Learned estimates of DFT results for materials that may not exist (not simulated directly):

The (20-21) face of Mg-V compound MgV3 [P63/mmc] was studied in ML-r2SCAN, where its adsorption energy E_ads of Cl at the r2SCAN level equals -2.7 eV.

The (20-21) face of Sr-Au-Mg compound SrAu4Mg6 [P-6m2] was studied in ML-RPBE, where its ΔE_ads(OH) at the RPBE level equals -1.6 eV.